These notes report only estimates from a machine-learned model of what the named methods would give, not calculations or measurements. Some random noise has been added.

For monolayer MoSe2 with one Li atom in place of a host Mo atom sitting right next to an extra H atom on the monolayer, ML-HSE06 gives the binding energy (energy released when two neutral defects form a neutral pair) as about 1.8 eV.
Here the binding energy (cost of moving the two defects far apart, all species neutral) for rutile GeO2 with the Cu interstitial sitting right next to Nb occupying one Ge site is given by ML-HSE06 as 0.5 eV.
Within ML-HSE06, the pair binding energy (neutral charge states, negative if unbound) for one C atom in an interstitial position with the La monovacancy as its nearest neighbour in hexagonal La2O3 comes to about 4.3 eV.
Modelling substitutional Re on the Zn site immediately neighbouring Mo on the Zn sublattice in zinc-blende ZnS with ML-HSE06, one finds that the defect-pair binding energy (all species neutral, positive for attraction) is 1.22 eV.
Evaluating the binding energy for CeO2 (Fm-3m) with an extra B atom between lattice sites sitting right next to a single As atom replacing O (remark: all defects neutral) with ML-HSE06 gives about 2.0 eV.
For the pair binding energy (energy of the isolated neutral defects minus that of the neutral pair) for the first-neighbour pair formed by a vacancy on the Zn sublattice and one Cr atom in an interstitial position in zinc-blende ZnTe, the ML-HSE06 value is 3.7 eV.
